# Predictions of a model fitted to DFT

Task: estimate the ML-r²SCAN+rVV10 result for a neutral Sb vacancy defect (v_Sb) in ZrSb₂ (zirconium diantimonide) (space group Pmn2₁) (Sb-rich limit).
Answer: unrelaxed formation energy 2.0 eV

Task: estimate the ML-r²SCAN result for a neutral B vacancy in SrB2C2 (space group P4/mbm) (B-rich).
Answer: unrelaxed formation energy 6 eV

Task: estimate the ML-r²SCAN result for a neutral F vacancy in MgAu2F8 (space group P21/c) (F-rich).
Answer: unrelaxed formation energy 3.1 eV

Task: estimate the ML-r²SCAN result for a neutral Nb vacancy defect (v_Nb) in SiNb₁₅ (space group Cmmm) (Nb-rich limit).
Answer: unrelaxed formation energy 2.6 eV

Task: estimate the ML-r²SCAN result for a neutral Ni vacancy defect (v_Ni) in SrNi₁₂B₆ (strontium nickel boride) (space group R3̄m) (Ni-rich limit).
Answer: unrelaxed formation energy 1.9 eV

Task: estimate the ML-r²SCAN+rVV10 result for a neutral Se vacancy in Tb3CuGeSe7 (space group P63) (Se-rich).
Answer: unrelaxed formation energy 2.7 eV

Q: What does ML-r²SCAN give for a neutral Ni vacancy defect (v_Ni) in Li₃La₃Sm₆Ni₆Ir₂ (space group C2) (Ni-rich limit)?
A: The unrelaxed formation energy is 0.9 eV.

Q: What does ML-r²SCAN+rVV10 give for a neutral Sn vacancy defect (v_Sn) in ZrSnS (zirconium tin sulfide) (space group P4/nmm) (Sn-rich limit)?
A: The unrelaxed formation energy is 1.3 eV.

Task: estimate the ML-r²SCAN result for a neutral O vacancy defect (v_O) in Ba₂SrScO₆ (barium strontium scandium oxide) (space group C2/m) (O-rich limit).
Answer: unrelaxed formation energy 1.3 eV

Task: estimate the ML-r²SCAN result for a neutral Ir vacancy defect (v_Ir) in Ir₂Mg intermetallic (space group Pnma) (Ir-rich limit).
Answer: unrelaxed formation energy 1.6 eV

Q: What does ML-r²SCAN+U give for a neutral Al vacancy in Al3MnCr2O8 (space group Amm2) (Al-rich)?
A: The unrelaxed formation energy is 10 eV.

Task: estimate the ML-r²SCAN+rVV10 result for a neutral S vacancy defect (v_S) in La₈PTe₄S₃ (space group R3̄m) (S-rich limit).
Answer: unrelaxed formation energy 6 eV

Task: estimate the ML-r²SCAN+rVV10 result for a neutral Se vacancy in GeAs4Se8 (space group F-43m) (Se-rich).
Answer: unrelaxed formation energy 1.7 eV

Task: estimate the ML-r²SCAN result for a neutral Ti vacancy defect (v_Ti) in Ti₄NbTe₁₀ (titanium niobium telluride) (space group P4₂22) (Ti-rich limit).
Answer: unrelaxed formation energy 3.3 eV

Task: estimate the ML-r²SCAN+rVV10 result for a neutral S vacancy defect (v_S) in Cu₂HgSnTe₃S (space group Cm) (S-rich limit).
Answer: unrelaxed formation energy 2.8 eV

Task: estimate the ML-r²SCAN result for a neutral Sr vacancy defect (v_Sr) in Sr₂Ni₃O₅ (strontium nickel oxide) (space group Cmmm) (Sr-rich limit).
Answer: unrelaxed formation energy 8 eV